SnO(001) [P4/nmm] covered by BaWO4(101) [I41/a] by ML-r2SCAN+rVV10 with HSE06 band edges → valence offset (film less substrate) -2.61 eV
BaTiO3(11-20) [R3m] covered by LaRhO3(001) [Pnma] by ML-r2SCAN+rVV10 with HSE06 band edges → valence offset (film less substrate) 1.53 eV
P63/mmc K3P(0001) on F-43m CuI(110) by ML-r2SCAN+rVV10 with HSE06 band edges → valence offset (film less substrate) 1.51 eV
TlInS2(0001) [P63/mmc] covered by Al4CO4(110) [Cmc21] by ML-r2SCAN+rVV10 with HSE06 band edges → valence offset (film less substrate) -2.37 eV